Approximate values from a learned model for possibly hypothetical materials (not simulated directly):

With ML-r2SCAN with HSE06 band edges, we obtain for HfPd3 on Si(001), with segregated Se (remark: this method failed a lab check) a Schottky barrier Φ<sub>n</sub> of 0.41 eV.

With ML-r2SCAN with HSE06 band edges, we obtain for Yb3Ge5 on 6H-SiC(0001) (remark: this method failed a lab check) a Schottky barrier Φ<sub>n</sub> of 0.97 eV.

With ML-r2SCAN with HSE06 band edges, we obtain for ZrRu<sub>2</sub> deposited on 3C-SiC(110) (remark: this method failed a lab check) a Schottky barrier Φ<sub>n</sub> of 0.52 eV.

Calculations on YRh2 on GaN(0001) with ML-r2SCAN with HSE06 band edges (remark: this method failed a lab check) yield a Schottky barrier Φ<sub>n</sub> of 1.25 eV.

With ML-r2SCAN with HSE06 band edges, we obtain for Fe<sub>2</sub>P deposited on Ge(100) (remark: this method failed a lab check) a Schottky barrier Φ<sub>n</sub> of 0.54 eV.

Calculations on Y<sub>2</sub>C deposited on O-terminated diamond(100) with ML-r2SCAN with HSE06 band edges (remark: this method failed a lab check) yield a Schottky barrier Φ<sub>n</sub> of 3.92 eV.

Calculations on WRh<sub>3</sub> deposited on Ge(110) with ML-r2SCAN with HSE06 band edges (remark: this method failed a lab check) yield a Schottky barrier Φ<sub>n</sub> of 0.60 eV.

With ML-r2SCAN with HSE06 band edges, we obtain for Mg<sub>2</sub>La deposited on AlN(000-1) (remark: this method failed a lab check) a Schottky barrier Φ<sub>n</sub> of 1.93 eV.

With ML-r2SCAN with HSE06 band edges, we obtain for AuCu on F-terminated diamond(001) (remark: this method failed a lab check) a Schottky barrier Φ<sub>n</sub> of 1.61 eV.

Calculations on Ta<sub>2</sub>B deposited on AlGaN<sub>2</sub>(10-10) with ML-r2SCAN with HSE06 band edges (remark: this method failed a lab check) yield a Schottky barrier Φ<sub>n</sub> of 1.49 eV.

Calculations on TaRu deposited on diamond(111) with ML-r2SCAN with HSE06 band edges (remark: this method failed a lab check) yield a Schottky barrier Φ<sub>n</sub> of 4.18 eV.

Calculations on PtIn2 on Si(110), with segregated In with ML-r2SCAN with HSE06 band edges (remark: this method failed a lab check) yield a Schottky barrier Φ<sub>n</sub> of 0.70 eV.